Estimates, from a fitted model

Columns: ML-estimated electron effective mass [free electron masses]; ML-estimated thermal conductivity [W m⁻¹ K⁻¹]
SmRb0.665Na0.285Sb: 0.454, 0.96
Fe0.9Sn0.1Se: 3.92, 2.13
Ba1.764H2.529I0.95F0.05: 0.51, 1.65
BeAs2O4: 1.11, 3.07
BaSnP2: 0.258, 2.68
Cd1.37Ca0.08In1.1Sn0.45O4: 0.208, 3.54
Ca3In2As4: 0.143, 1.85
AsF3: 1.68, 1.29
Be0.99Zn0.01I2: 1.00, 2.40
Bi2PrSe3: 0.204, 0.75
Mg2CaCuO4: 1.95, 5.0
InP0.15Sb0.85: 0.0190, 4.16
TlZn2GaO4: 0.53, 3.01
CaHfGe2O7: 0.462, 3.56
Dy4HgS7: 0.474, 1.11
CClSr2: 0.72, 2.52